Values estimated by a neural network (not first-principles results)

Crystal, Theory, Remark, Result
"Cmcm BaZnOS(010) on Fd-3m Ge(100), fit 2", ML-r2SCAN+rVV10 with HSE06 band edges, -, E_v(BaZnOS) - E_v(Ge) -2.5 eV
hexagonal Si3N4(10-10)/tetragonal Ba2ZnN2(001) heterojunction, ML-r2SCAN+rVV10 with HSE06 band edges, -, E_v(Si3N4) - E_v(Ba2ZnN2) -1.7 eV
R-3m RbSmSe2(10-14) on I41/amd NbBO4(110), ML-r2SCAN+rVV10 with HSE06 band edges, 4f levels left out, E_v(RbSmSe2) - E_v(NbBO4) 3.4 eV
tetragonal Na2HgO2(001)/trigonal Te(10-10) heterojunction, ML-r2SCAN+rVV10 with HSE06 band edges, -, E_v(Na2HgO2) - E_v(Te) -0.6 eV
orthorhombic BaMgF4(010)/cubic Si(111) heterojunction, ML-r2SCAN+rVV10 with HSE06 band edges, -, E_v(BaMgF4) - E_v(Si) -6.1 eV
hexagonal MoTe2(0001)/cubic GaAs(100) heterojunction, ML-r2SCAN+rVV10 with HSE06 band edges, -, E_v(MoTe2) - E_v(GaAs) -0.7 eV
I4mm BaSrTi2O6(100) [perovskite (110)] on R-3m Bi2Se3(0001), ML-r2SCAN+rVV10 with HSE06 band edges, -, E_v(BaSrTi2O6) - E_v(Bi2Se3) -1.3 eV
Fm-3m SrO(100) on Fm-3m AgBr(100), ML-r2SCAN+rVV10 with HSE06 band edges, -, E_v(SrO) - E_v(AgBr) -0.8 eV
cubic ZrO2(111)/tetragonal SrO2(001) heterojunction, ML-r2SCAN+rVV10 with HSE06 band edges, -, E_v(ZrO2) - E_v(SrO2) -1.1 eV
"hexagonal InGaO3(0001)/tetragonal SnO2(101) heterojunction, coincidence cell 2", ML-r2SCAN+rVV10 with HSE06 band edges, -, E_v(InGaO3) - E_v(SnO2) 0.0 eV
F-43m DyNiSb(110) on F-43m GaAs(110), ML-r2SCAN+rVV10 with HSE06 band edges, 4f levels left out, E_v(DyNiSb) - E_v(GaAs) 0.4 eV
orthorhombic Sb2Se3(100)/orthorhombic OsP2(010) heterojunction, ML-r2SCAN+rVV10 with HSE06 band edges, -, E_v(Sb2Se3) - E_v(OsP2) 0.2 eV
P-4m2 Ga2AsP(112) [zincblende (110)] on Pbca HfO2(010), ML-r2SCAN+rVV10 with HSE06 band edges, -, E_v(Ga2AsP) - E_v(HfO2) 3.8 eV
P4/nmm PbBrF(001) on R-3m RbSmSe2(10-14), ML-r2SCAN+rVV10 with HSE06 band edges, 4f levels left out, E_v(PbBrF) - E_v(RbSmSe2) -2.1 eV
tetragonal Ca2ZnN2(001)/rhombohedral Sb2Te3(0001) heterojunction, ML-r2SCAN+rVV10 with HSE06 band edges, -, E_v(Ca2ZnN2) - E_v(Sb2Te3) 0.2 eV
orthorhombic Ta3N5(110)/trigonal HfS2(0001) heterojunction, ML-r2SCAN+rVV10 with HSE06 band edges, -, E_v(Ta3N5) - E_v(HfS2) 0.8 eV